Properties predicted by machine learning for real and hypothetical materials (not simulated directly)

According to an ML model of a dielectric-dependent hybrid + spin-orbit coupling, LaScO3/Ba0.5Sr0.5TiO3 on La0.5Y0.5ScO3(001) (remark: this method failed a lab check) has an electron barrier from the first layer into the second of -2.67 eV. At the ML-r2SCAN meta-GGA level, InFe2Al10 in Cmcm shows an estimated band gap of 0.00 eV. According to ML-r2SCAN meta-GGA, the (201) surface of Gd8B7SbO24 in P-1 has a surface energy of 0.80 J/m2. At the ML-r2SCAN+rVV10 level, HgAuSb in I-4c2 shows a formation energy of 0.05 eV/atom. At the ML-r2SCANh level, SrTiO3 in R3m shows a static dielectric constant of 52.9. According to ML-r2SCAN meta-GGA, Mg3Sc9O16 in I4/m has a bulk modulus of 169 GPa. According to ML-r2SCAN meta-GGA, La4AuAl3 in P4/mmm has a phonon-limited resistivity at 300 K of 72 μΩ cm. According to ML-r2SCAN with HSE06 band edges, a V(Lu) center in LuY3O6 in C2 (at the allowed chemical potentials that minimize its formation energy) (remark: further charges may be stable) has a formation energy with Fermi level in mid gap of 2.77 eV. At the ML-r2SCAN meta-GGA level, In5Fe10Pd2Rh3 in P4/mmm shows a formation energy of -0.09 eV/atom. According to ML-r2SCAN+rVV10, the Bi_Ca + Ca_Bi antisite pair in CaBi2Se4 in Imma (charge: 0) has an energy to exchange two nearby atoms of 0.18 eV. According to ML-r2SCAN meta-GGA, LiAgGe2Cl6 in P-3 has a formation energy of -1.10 eV/atom. According to ML-r2SCAN+rVV10, NaCuSe2 in Pmmm has a formation energy of -0.53 eV/atom. According to ML-r2SCAN+rVV10, P21/c Sr2B2O5(101) on P-3m1 MgO2H2(0001) (remark: this method failed a lab check) has a work of separation of 0.73 J/m². At the ML-r2SCAN meta-GGA level, Ac6TaAlFe2Rh4 in P4/mmm shows a plasma frequency of 2.33 eV. At the ML-r2SCAN with HSE06's shift level, amorphous Hf46Si41Nb13 oxide (remark: a learned potential made the glass; this method failed a lab check) shows an estimated Tauc gap of 4.62 eV. According to ML-r2SCAN meta-GGA, Pd2RhSn(112) in P4/mmm has a work function of 4.67 eV. At the ML-r2SCAN+rVV10 with HSE06 band edges level, Co2MnAl(100) deposited on InGaAs2(100) [zincblende (110)] (remark: this method failed a lab check) shows an electron barrier of -0.05 eV. At the ML-r2SCAN meta-GGA level, CaCoSi2(0001) in R-3m shows an adsorption energy of NH3 by r2SCAN of -0.94 eV. At the ML-r2SCAN+U level, SrFeGe2O6 in C2/c (300 K) shows an isotopically pure lattice thermal conductivity of 4.6 W/(m K). According to ML-r2SCAN+rVV10, amorphous Na35As20Se45 (remark: a learned potential made the glass) has a formation energy of -0.51 eV/atom. According to ML-r2SCAN meta-GGA, the Ga_Ni + Ni_Ga antisite pair in GaNi6PdWS in Amm2 (charge: 0) has an energy to exchange two nearby atoms of 1.03 eV. At the ML-r2SCAN meta-GGA level, amorphous SiO2/HfO2 with a mixed-oxide dipole layer (50% Lu, 50% Sm) (remark: a learned potential made the glass; this method failed a lab check; the HfO2 is largely crystalline) shows a threshold shift of -0.369 V. According to ML-r2SCAN meta-GGA, Bi4PoTe4Se in Pm has a shear modulus of 14.0 GPa. According to ML-r2SCAN+rVV10 with HSE06 band edges, Ga(010) bonded to wurtzite-structured BeO(11−20) has an electron barrier of 5.17 eV.